Properties predicted by machine learning for known or invented materials (not simulated directly).

Formula	Space group	Theory	Shear modulus μ [GPa]
ScTaZr₂C₄	P6₃mc	ML-r²SCAN	165
Ca₂BeN₃	Immm	ML-r2SCAN+rVV10	56